Estimates for ideal, clean interfaces

surrogate r2SCAN+rVV10 predicts that the monoclinic Sr$_2$Ru$_3$O$_{10}$(100)/tetragonal tantalum dioxide (101) interface has a work of separation of 3.31 J/m².

surrogate r2SCAN+rVV10 gives the hexagonal tungsten carbide (11-20)/orthorhombic TlAgTe(101) interface (remark: this method failed a lab check: work of separation) a work of separation of 1.77 J/m².

surrogate r2SCAN+rVV10 gives P63/mmc SrAgP(10-14) on I4/mmm K2UO4(001) a work of separation of 0.49 J/m².

surrogate r2SCAN+rVV10 gives the monoclinic tantalum triselenide (10-2)/orthorhombic Zr$_3$AlN(021) interface a work of separation of 2.53 J/m².

surrogate r2SCAN+rVV10 gives the orthorhombic Cu$_3$Sn(100)/tetragonal titanium hydride (101) interface a work of separation of 1.71 J/m².

surrogate r2SCAN+rVV10 predicts that the α-BiNbO$_4$(010)/hexagonal molybdenum diselenide (0001) interface has a work of separation of 0.27 J/m².

surrogate r2SCAN+rVV10 predicts that the orthorhombic Cu$_3$Sn(001)/tetragonal cadmium germanium arsenide (110) interface (remark: this method failed a lab check: work of separation) has a work of separation of 1.26 J/m².

surrogate r2SCAN+rVV10 gives the tetragonal molybdenum dioxide (100)/perovskite lanthanum rhodate (110) interface (remark: this method failed a lab check: work of separation) a work of separation of 1.28 J/m².

surrogate r2SCAN+rVV10 gives the hexagonal pentatitanium trisilicide (10-11)/hexagonal hafnium(10-11) interface a work of separation of 3.78 J/m².

surrogate r2SCAN+rVV10 gives the fcc aluminum(111)/trigonal erbium oxyselenide (0001) interface (remark: this method failed a lab check: work of separation) a work of separation of 1.19 J/m².

surrogate r2SCAN+rVV10 gives P4/mbm Mo3B2(201) on Pnnm PtGe2(110) a work of separation of 2.82 J/m².

surrogate r2SCAN+rVV10 gives the hexagonal magnesium diboride (10-10)/zircon-type zirconium silicate (110) interface (remark: this method failed a lab check: work of separation) a work of separation of 1.8 J/m².

surrogate r2SCAN+rVV10 gives the C15 HfMo$_2$(111)/cubic potassium chloride (100) interface (remark: this method failed a lab check: work of separation) a work of separation of 0.72 J/m².

surrogate r2SCAN+rVV10 predicts that Fm-3m Rb2PbCl6(111) on I41/amd CaCrO4(100) has a work of separation of 0.42 J/m².

surrogate r2SCAN+rVV10 gives the CaFe2O4-type strontium indate (101)/trigonal magnesium bromide (0001) interface a work of separation of 0.22 J/m².

surrogate r2SCAN+rVV10 predicts that the orthorhombic scandium digermanide (021)/cubic cadmium sulfide (110) interface (remark: this method failed a lab check: work of separation) has a work of separation of 0.98 J/m².